formula & space group & method & bulk modulus [GPa] \\
\hline
BaIrTe2 & P4/nmm & ML-r2SCAN meta-GGA & 46.4 \\
Sc3VO6 & Ia-3 & ML-r2SCAN meta-GGA & 189 \\
MgHfGe2 & P4/mmm & ML-DFT (PBEsol) & 97 \\
Ba2Rh2Ir4P5 & I4/mmm & ML-r2SCAN meta-GGA & 122 \\
Mg2RhAg2 & Cmmm & ML-r2SCAN meta-GGA & 91 \\
Ba2Si2SeS3 & Pmmm & ML-r2SCAN meta-GGA & 39.1 \\
Ra2Ce2UHgO10 & P63mc & ML-r2SCAN meta-GGA & 100 \\
LiAuI4 & P21/c & ML-r2SCAN+D4 & 15.2 \\